# Values estimated by a neural network for materials that may not exist

- Zn2CaSe3 (space group Cc): ML-r²SCAN energy of formation -1.17 eV/atom
- GaAl3SeS3 (space group Pm): ML-r²SCAN electronic permittivity by r2SCAN 5.52